{"formula": "Na24Er7BiBr48", "sg": "P-1, triclinic", "xc": "ML-r²SCAN", "optical dielectric constant calculated with r2SCAN": 3.07}
{"formula": "PtGeS", "sg": "P213, cubic", "xc": "ML-r2SCAN and PBEsol+U", "ε∞": 20.1}
{"formula": "TiNb2O7", "sg": "Cc", "xc": "ML-r2SCAN+U", "ε∞": 5.51}
{"formula": "K2Ge9Te12As12", "sg": "P-1, triclinic", "xc": "ML-HSEsol", "ε∞": 11.3}